Estimates, from a fitted model

For each compound: ML-estimated a lattice parameter [Å]; ML-estimated shear modulus [GPa]; ML-estimated heat of formation [eV/atom]; ML-estimated thermal conductivity [W/m·K]; ML-estimated Debye characteristic temperature [K]
LaBCo3 (Pm-3m), 4.13 56 -0.28 17.7 350
CuPrSeO (P4/nmm, No. 129), 4.02 36.0 -2.14 2.16 270
LaSb<sub>0.9</sub>Bi<sub>0.1</sub>Te (P4/nmm, No. 129), 4.46 31.7 -1.39 8.6 220
Cu<sub>2</sub>Zn<sub>0.2</sub>Mg<sub>0.8</sub>SnS<sub>4</sub> (I-4, No. 82), 5.54 26.0 -0.72 2.73 300
Zn1.98Ag0.02Ge0.9Sn0.1 (Fm-3m), 8.3 33.0 -0.02 18.2 300
BaIn2Te4 (I4/mcm), 8.9 13.7 -0.89 0.76 150
AgTbO2 (Fm-3m), 3.67 32.9 -2.49 5.3 270
Ni<sub>5</sub>ZnSe (P4/mmm, No. 123), 3.69 60 -0.21 24.4 360
Mo3Os0.2Ru0.8 (Pm-3n), 5.04 115 0.01 15.4 400
BaMnAs (P4/nmm, No. 129), 4.33 26.1 -0.86 2.84 230
Co<sub>0.5</sub>Ni<sub>1.5</sub>P (P-62m, No. 189), 6.6 69 -0.56 10.8 400
Cu<sub>12</sub>Te<sub>13</sub>P<sub>4</sub> (I-43m, No. 217), 10.9 13.8 -0.11 0.93 170
Pt<sub>2</sub>La<sub>2</sub>O<sub>7</sub> (Fd-3m, No. 227), 10.1 73 -2.19 5.3 390
tetragonal HoCuAl2 (P4/nmm), 5.95 57 -0.48 34.3 390
Cd<sub>2</sub>TaSi<sub>2</sub> (I4/mmm, No. 139), 4.16 58 -0.10 18.8 300
Zr0.98La0.02 (P63/mmc), 3.49 35.1 -0.06 17.3 270
Fe<sub>3</sub>GaMo<sub>2</sub> (P6<sub>3</sub>/mmc, No. 194), 4.69 97 -0.10 9.0 450
Be<sub>7</sub>ClKO<sub>24</sub>S<sub>5</sub>Te (P4/ncc, No. 130), 9.7 28.3 -2.10 2.54 430
FeZnNaF<sub>6</sub> (Fd-3m, No. 227), 7.9 26.5 -2.69 2.72 390
Zr<sub>0.56</sub>Hf<sub>0.44</sub>C<sub>0.96</sub> (Fm-3m, No. 225), 4.29 177 -1.10 33.8 620
W<sub>3</sub>Os (Pm-3n, No. 223), 4.99 154 0.03 18.0 350
Y5Lu2In (I4/mcm), 9.1 26.2 -0.27 2.28 200
Ga<sub>2</sub>CuTaY (I4/mmm, No. 139), 4.70 59 -0.44 21.8 310
Co<sub>1.97</sub>Ni<sub>1.03</sub>Sn<sub>2</sub>S<sub>2</sub> (R-3m, No. 166), 5.37 51 -0.41 2.49 320
Ca<sub>2</sub>H<sub>2</sub>As<sub>2</sub>O (I4/mmm, No. 139), 4.47 20.9 -1.24 2.12 290
PdMo (Fm-3m, No. 225), 3.03 102 -0.07 43.2 400
Ca<sub>0.92</sub>Cd<sub>0.08</sub>Se (Fm-3m, No. 225), 7.2 33.3 -2.16 4.17 300
FeBeRbF<sub>6</sub> (P321, No. 150), 8.4 17.2 -3.01 2.28 300
Sn<sub>2</sub>Sr (P-3m1, No. 164), 4.54 20.8 -0.53 2.20 210
RhGaHo (P-62m, No. 189), 6.9 33.2 -0.87 14.5 230
Ho<sub>0.96</sub>Tb<sub>0.04</sub>Cr<sub>4</sub>Al<sub>8</sub> (I4/mmm, No. 139), 8.0 77 -0.26 6.2 510
Ga<sub>4</sub>NiLuGe<sub>2</sub> (R-3m, No. 166), 4.08 45.8 -0.44 20.7 300